{"compound": "CsZnScTe₃", "space_group": "Cmcm, no. 63", "method": "ML-r2SCAN+rVV10", "effective hole mass [mₑ]": 0.38}
{"compound": "Ca₈Lu₃AgO₂₀", "space_group": "P1̄, no. 2", "method": "ML-r2SCAN+U", "effective hole mass [mₑ]": 5.2}
{"compound": "Sr₆PAs₂F₃", "space_group": "C2/m, no. 12", "method": "ML-r2SCAN", "effective hole mass [mₑ]": 1.67}
{"compound": "ordered Na₀.₅K₀.₅HBr₂", "space_group": "I422, no. 97", "method": "ML-r2SCAN+rVV10", "effective hole mass [mₑ]": 1.95}
{"compound": "Tl₁₅H₁₇BrO", "space_group": "P2₁, no. 4", "method": "ML-r2SCAN+rVV10", "effective hole mass [mₑ]": 1.19}
{"compound": "ordered Cs₃.₅Na₀.₅YScSe₅", "space_group": "P1̄, no. 2", "method": "ML-HSE06 with spin-orbit coupling where it matters, averaged at 300 K, over all directions", "average effective mass of holes with the HSE06 hybrid functional [mₑ]": 2.27}
{"compound": "BaPb₃Br₄F₄", "space_group": "P4mm, no. 99", "method": "ML-r2SCAN", "effective hole mass [mₑ]": 1.91}
{"compound": "C₁₃H₈PtN₃S₂", "space_group": "C2, no. 5", "method": "ML-r2SCAN+rVV10", "effective hole mass [mₑ]": 6.6}